The numbers that follow are not calculations or measurements: all are machine-learned estimates of what the specified method would give. Some random noise has been added.

Property: best-site segregation energy (interface minus semiconductor interior); system: Zn on the Si sublattice in the interfacial region of Y/SiGe(001) (remark: an idealized interface); ML-estimated r2SCAN value: about -1.8 eV.
Going by ML-estimated r2SCAN, the interfacial dopant segregation energy for a single C interstitial placed at the Pd5In3-on-Si(111) interface (remark: an idealized interface) should be about -2.1 eV.
Within ML-estimated r2SCAN+rVV10, the relaxed adhesion energy (work per area to split the interface, minimized over which surface keeps the impurity) for the Cr(110)-on-N-ended TaN(11-21) (ε-TaN structure) interface carrying Mn at an areal density of 10.0 nm^-2 (remark: this method has passed no lab check, and failed one on pairs that react) comes to 4.2 J/m².
If ML-estimated r2SCAN is used for one Se atom in place of a host Ge atom at the interface that Ge(001) forms with VSi2 (CrSi2 type) (remark: an idealized interface), the resulting energy of segregation (dopant at the optimal interface site minus dopant in the semiconductor) is -2.3 eV.
Applied to the Ga_Ge substitutional defect at the interface between Zr5Ge3 and Ge(111) (remark: an idealized interface), ML-estimated r2SCAN gives the dopant segregation energy (best interface site relative to the semiconductor interior, negative if the interface is preferred) as -0.5 eV.
Entry for substitutional Cu on the B site immediately neighbouring an extra Zr atom between lattice sites in bulk hexagonal BN: ML-estimated HSE06 binding energy (drop in energy from two distant neutral defects to one neutral pair) = 6.47 eV.
For the film-substrate work of separation (including relaxation, with the impurity remaining on the surface where it is more stable) for CoSi2(111) (fluorite structure) coated with Bi(0001), with an amount of O equivalent to 1.43 ML at the boundary (remark: not checked against measurements), the ML-estimated r2SCAN value is about 0.0 J/m².
Based on ML-estimated HSE06, the binding energy (energy released when two neutral defects form a neutral pair) for the H-on-O substitution next to a single Au interstitial in rutile TiO2 is estimated at 1.6 eV.
With exchange and correlation described by ML-estimated r2SCAN, the dopant segregation energy (positive if the dopant prefers the semiconductor interior to every interface site) for HfRu on Si(110) with one vanadium atom in an interstitial position at the interface (remark: an idealized interface) is about -2.42 eV.
Next is a single Fe atom replacing Ge paired with the La_Ge substitutional defect at nearest-neighbour distance in SiGe, ordered as zinc blende (the real alloy is random) (remark: all defects neutral), where ML-estimated HSE06 puts the defect-defect binding energy at 1.2 eV.
